These calculated values have been blurred a little, so none is exact

[approximate HSE06] cubic CdTe, vacancy–Ga defect pair (V(Cd)–Ga(Cd)): pairing energy ((Ga(Cd)-V(Cd))^• formed from Ga(Cd)^• + V(Cd)^×, positive = bound) = 0.35 eV
[approximate HSE06] 4H-SiC, C–Si defect pair (C(i)–Si(C)) (remark: Si_C–C_i(+4) has rearranged away from the named sites; Si_C–C_i(+4) may not be converged): pairing energy ((Si(C)-C(i))^•••• formed from Si(C)^• + C(i)^•• + h⁺, positive = bound) = 4.77 eV
[approximate HSE06] cubic BAs [F-43m, no. 216], Si–Si defect pair (Si(B)–Si(B)): pairing energy ((Si(B)-Si(B))^× formed from Si(B)^• + Si(B)^• + 2 e⁻, positive = bound) = -0.01 eV
[approximate HSE06] corundum (Al2O3), F–C defect pair (F(O)–C(Al)) (remark: C_Al–F_O can rearrange into a lower defect): pairing energy (Fermi level in the middle of the gap, positive = bound) = 0.09 eV
[approximate HSE06] hexagonal La2O3 [P-3m1, no. 164], N–Ge defect pair (N(O)–Ge(La)) (remark: the host may rearrange around Ge_La–N_O(-2)): pairing energy ((Ge(La)-N(O))′′ formed from Ge(La)′ + N(O)′, positive = bound) = 0.18 eV
[approximate HSE06] rhombohedral perovskite LaAlO3, vacancy–vacancy defect pair (V(O)–V(O)): pairing energy (Fermi level at the conduction band minimum, positive = bound) = -0.13 eV
[approximate HSE06] monoclinic ZrO2 [P2_1/c, no. 14], H–Sr defect pair (H(i)–Sr(Zr)): pairing energy ((Sr(Zr)-H(i))′ formed from Sr(Zr)′′ + H(i)^•, positive = bound) = 0.64 eV
[approximate HSE06] alpha-quartz GeO2 [P3_121, no. 152], N–Hf defect pair (N(O)–Hf(Ge)): pairing energy ((Hf(Ge)-N(O))^× formed from Hf(Ge)^× + N(O)^×, positive = bound) = -0.53 eV